crystal, functional, remark, Young modulus [GPa]
amorphous 65.4TiO₂·25.8Al₂O₃·8.8HfO₂, ML-r2SCAN+rVV10, a learned potential made the glass, 142
amorphous Te46Zr4Se50, ML-r2SCAN+rVV10, a learned potential made the glass, 17
a-W₆Si₇₄Te₂₀, ML-r2SCAN+rVV10, a learned potential made the glass, 66
amorphous 56.7In₂O₃·10Ga₂O₃·20WO₃·13.3SnO₂, ML-r2SCAN+rVV10, a learned potential made the glass, 101
amorphous Ta62Si30B8 oxide, ML-r2SCAN+rVV10, a learned potential made the glass, 77
Ni₅₈Co₂₀Cu₁₇Ta₅ amorphous alloy, ML-r2SCAN meta-GGA, a learned potential made the glass; the modulus is about 15% above a fully relaxed glass's, 130
a-Si₀.₄₆Y₀.₂₇Sr₀.₂₄La₀.₀₃O₁.₂₁₁N₀.₂₆₆, ML-r2SCAN+rVV10, a learned potential made the glass, 88
amorphous Co71Si12P17, ML-r2SCAN meta-GGA, a learned potential made the glass; the modulus is about 15% above a fully relaxed glass's, 177